Machine-learning estimates, not calculations

monoclinic hafnium(IV) oxide, As–vacancy defect pair (As(O)–V(Hf)) / surrogate HSE06 (remark: shallow levels aren't counted) / E(2-/3-) - E_VBM: 3.33 eV